Surrogate-model predictions

ML-predicted r²SCAN+rVV10 run on Ca (110)/Cu (110) junction finished: work of separation = 2.34 J/m²
ML-predicted r²SCAN+rVV10 run on LaZn5 (0001)/Cr3C (010) junction finished: work of separation = 4.37 J/m²
ML-predicted r²SCAN+rVV10 run on WSi2 (001)/ThSe2 (001) junction (remark: this method failed a lab check: work of separation) finished: work of separation = 1.43 J/m²
ML-predicted r²SCAN+rVV10 run on TaTe4 (110)/V3S (100) junction finished: work of separation = 2.12 J/m²
ML-predicted r²SCAN+rVV10 run on SrCaSi (100)/TcP3 (100) junction finished: work of separation = 1.44 J/m²
ML-predicted r²SCAN+rVV10 run on Ru (10-11)/CaAg (010) junction finished: work of separation = 2.77 J/m²
ML-predicted r²SCAN+rVV10 run on Nb (110)/RuTe2 (110) junction (remark: this method failed a lab check: work of separation) finished: work of separation = 3.05 J/m²
ML-predicted r²SCAN+rVV10 run on Pm (0001)/LaMg (110) junction finished: work of separation = 1.86 J/m²
ML-predicted r²SCAN+rVV10 run on K2Pt (110)/SrO (100) junction finished: work of separation = 0.52 J/m²
ML-predicted r²SCAN+rVV10 run on α-W (110)/tetragonal HfO2 (101) junction (remark: this method failed a lab check: work of separation) finished: work of separation = 1.82 J/m²
ML-predicted r²SCAN+rVV10 run on MoGe2 (001)/ZrIr3 (110) junction finished: work of separation = 4.66 J/m²
ML-predicted r²SCAN+rVV10 run on I4/mmm TiH2(101) on Pnma Ca2SiO4(110) (remark: this method failed a lab check: work of separation) finished: work of separation = 0.29 J/m²
ML-predicted r²SCAN+rVV10 run on Ir2Si (001)/RhSi (110) junction finished: work of separation = 3.67 J/m²
ML-predicted r²SCAN+rVV10 run on P6/mmm ThIr5(0001) on P6322 Ni3N(0001) finished: work of separation = 5.01 J/m²
ML-predicted r²SCAN+rVV10 run on Sc5Si3 (10-10)/ilmenite-type CaSnO3 (01-12) junction (remark: this method failed a lab check: work of separation) finished: work of separation = 3.04 J/m²
ML-predicted r²SCAN+rVV10 run on Im-3m Ta(110) on Imm2 SrSi6N8(100) (remark: this method failed a lab check: work of separation) finished: work of separation = 3.42 J/m²